{"formula": "VB3", "sg": "C2/c", "xc": "ML-r²SCAN", "imaginary part of the interband dielectric function at 0.75 eV": 49.2}
{"formula": "BaCu4S3", "sg": "No. 123", "xc": "ML-r²SCAN", "imaginary part of the interband dielectric function at 0.75 eV": 2.93}